Approximate values from a learned model for real and hypothetical materials (not calculations)

ML-DFT-r2SCAN run on Ga3GeNi4Sr2 (P-4m2) finished: L* = 82